{"formula": "amorphous Se43As28Si21Ga8", "xc": "ML-r2SCAN+D3", "remark": "a learned potential made the glass", "per-atom formation energy [eV atom⁻¹]": -0.23}
{"formula": "Be5Au on a ZnO(10-10) substrate", "xc": "ML-r2SCAN with HSE06 band edges", "remark": "this method failed a lab check", "electron barrier height [eV]": -0.40}